crystal & theory & remark & static relative permittivity \\
\hline
amorphous Sb–Se–S (14 at.% Sb, 37 at.% Se and 49 at.% S) & ML-DFT-r2SCAN & a learned potential made the glass & 10 \\
amorphous P$_{0.4}$Nb$_{0.24}$Y$_{0.22}$Sr$_{0.14}$O$_x$ & ML-DFT-r2SCAN & a learned potential made the glass & 12 \\
amorphous Si$_{0.72}$K$_{0.28}$O$_x$ & ML-DFT-r2SCAN & a learned potential made the glass & 5.4 \\
amorphous Ge–As–Te–Se (7 at.% Ge, 21 at.% As, 18 at.% Te and 54 at.% Se) & ML-DFT-r2SCAN & a learned potential made the glass & 13 \\